Values estimated by a neural network for real and hypothetical materials (not simulated directly):

Nb3Mg4Al (Pmma) / ML-r²SCAN / permittivity at 633 nm (ε2) 22.7
LuTlCs2F6 (No. 225) / ML-r2SCAN+SOC / conduction spin splitting 0.0 meV